ML estimates for possibly hypothetical materials (not first-principles results)

With ML-r2SCAN, we obtain for the (101) surface of TiAg2 (space group I4/mmm) an E_vac − EF of 3.92 eV.

With ML-r2SCAN, we obtain for Ga2Sc2S(10-17) surface (space group R-3m, #166) an E_vac − EF of 3.76 eV.

Calculations on the (01-12) surface of La5Si9C18 (space group R-3m) with ML-r²SCAN+rVV10 yield an E_vac − EF of 3.62 eV.

With ML-r2SCAN, we obtain for NaCu2Pm(110) surface (space group Fm-3m, #225) an E_vac − EF of 2.79 eV.